Output of a DFT surrogate for materials that may not exist.

formula  functional  remark  work per unit area to separate the interface without relaxation [J/m²]
Os3Ti on a-HfO2, with 2 interfacial O atoms per nm²  ML-r2SCAN meta-GGA  a learned potential made the glass  3.2